# Learned estimates of DFT results for known or invented materials (not first-principles results)

Se vacancy (Vac<sub>Se</sub>) diffusion in beryllium selenide (BeSe) (F-43m) (ion charge: -2, path: the easiest) was studied in ML-r2SCAN on a learned potential's paths, where its diffusion energy barrier equals 2.37 eV. Within ML-HSE06 on a learned potential's paths, Sr migration by the interstitial mechanism in Sr3La(CN2)2F5 (Cm) (charge: 2, path: the easiest) is found to have a diffusion energy barrier of 0.95 eV. Within ML-r2SCAN on a learned potential's paths, La vacancy (Vac<sub>La</sub>) diffusion in CaLa<sub>2</sub>Pt<sub>2</sub>CO<sub>10</sub> (P3) (ion charge: 3, path: the easiest) is found to have a diffusion energy barrier of 2.43 eV. Ba<sub>i</sub> migration in barium germanate (BaGeO<sub>3</sub>) (Cmcm) (ion charge: 2, path: the easiest) was studied in ML-HSE06 on a learned potential's paths, where its diffusion energy barrier equals 0.64 eV. Within ML-r2SCAN on a learned potential's paths, S<sub>i</sub> migration in Pd<sub>8</sub>Sb<sub>2</sub>S (C2/m) (path: the easiest) is found to have a diffusion energy barrier of 0.82 eV. Within ML-HSE06 on a learned potential's paths, S vacancy (Vac<sub>S</sub>) diffusion in Sc<sub>2</sub>CrHfS<sub>6</sub> (Pc) (ion charge: -2, path: the easiest) is found to have a diffusion energy barrier of 1.21 eV. O migration by the vacancy mechanism in Sn5H7C5IN2O (P-1) (charge: -2, path: the easiest) was studied in ML-HSE06 on a learned potential's paths, where its diffusion energy barrier equals 1.45 eV. Within ML-HSE06 on a learned potential's paths, O vacancy (Vac<sub>O</sub>) diffusion in BAlO<sub>3</sub> (R32) (ion charge: -2, path: the easiest) is found to have a diffusion energy barrier of 1.44 eV. Bi vacancy (Vac<sub>Bi</sub>) diffusion in Nd<sub>5</sub>Bi<sub>4</sub> (P2/m) (path: the easiest) was studied in ML-r2SCAN+rVV10 on a learned potential's paths, where its diffusion energy barrier equals 1.74 eV. Within ML-r2SCAN on a learned potential's paths, Sn vacancy (Vac<sub>Sn</sub>) diffusion in tin(II) telluride (SnTe) (P6<sub>3</sub>/mmc) (path: the easiest) is found to have a diffusion energy barrier of 0.89 eV. Ag migration by the interstitial mechanism in Ag2BeSnS4 (I-42m) (charge: 1, path: the easiest) was studied in ML-HSE06 on a learned potential's paths, where its diffusion energy barrier equals 0.16 eV. Se<sub>i</sub> migration in magnesium selenide (MgSe) (Fm-3m) (path: the easiest) was studied in ML-r2SCAN on a learned potential's paths, where its diffusion energy barrier equals 0.15 eV. Within ML-r2SCAN on a learned potential's paths, Cu vacancy (Vac<sub>Cu</sub>) diffusion in LaCu<sub>4</sub>Zn<sub>2</sub> (I4/mmm) (path: the easiest) is found to have a diffusion energy barrier of 0.56 eV. Within ML-HSE06 on a learned potential's paths, Rb<sub>i</sub> migration in rubidium uranate (Rb<sub>2</sub>UO<sub>4</sub>) (I4/mmm) (ion charge: 1, path: the easiest) is found to have a diffusion energy barrier of 0.30 eV. Se<sub>i</sub> migration in MgCu<sub>4</sub>Se<sub>4</sub> (R-3m) (path: the easiest) was studied in ML-r2SCAN+rVV10 on a learned potential's paths, where its diffusion energy barrier equals 0.45 eV. Mg vacancy (Vac<sub>Mg</sub>) diffusion in Sr<sub>2</sub>MgWN<sub>4</sub> (Pmmn) (ion charge: 2, path: the easiest) was studied in ML-HSE06 on a learned potential's paths, where its diffusion energy barrier equals 2.18 eV.